{"formula": "Cu₃Pt₃CN₂", "sg": "#162", "xc": "ML-r²SCAN", "transport spin polarization P_t [%]": 1}
{"formula": "Sc₃CrFe₂", "sg": "#123", "xc": "ML-r²SCAN", "transport spin polarization P_t [%]": 26}
{"formula": "Ba₃Ta₂Co₅Pd₃F₁₁", "sg": "#139", "xc": "ML-r²SCAN", "transport spin polarization P_t [%]": -2}
{"formula": "MnGaIr₆", "sg": "#123", "xc": "ML-r²SCAN", "transport spin polarization P_t [%]": 6}
{"formula": "CaNi₄In₂", "sg": "#140", "xc": "ML-r²SCAN", "transport spin polarization P_t [%]": 23}
{"formula": "VPd", "sg": "#123", "xc": "ML-r²SCAN", "transport spin polarization P_t [%]": 3}
{"formula": "Sc₂NiPd₉", "sg": "#123", "xc": "ML-r²SCAN", "transport spin polarization P_t [%]": 13}
{"formula": "Pm₅Co₄Ni", "sg": "#123", "xc": "ML-r²SCAN", "remark": "4f moments left out", "transport spin polarization P_t [%]": 37}